{"formula": "C-terminated Ti3AlC(001) with a Zn(0001) overlayer", "xc": "ML-r2SCAN+rVV10", "remark": "this method failed a lab check", "work of separation W_sep [J/m2]": 2.06}
{"formula": "HfN(001) with a Mo(110) overlayer", "xc": "ML-r2SCAN+rVV10", "remark": "this method failed a lab check", "work of separation W_sep [J/m2]": 3.59}
{"formula": "PbF2(111) with a Nb(110) overlayer", "xc": "ML-r2SCAN+rVV10", "remark": "this method failed a lab check", "work of separation W_sep [J/m2]": 1.42}
{"formula": "NaCl(110) with a Cr(110) overlayer", "xc": "ML-r2SCAN+rVV10", "remark": "this method failed a lab check", "work of separation W_sep [J/m2]": 0.74}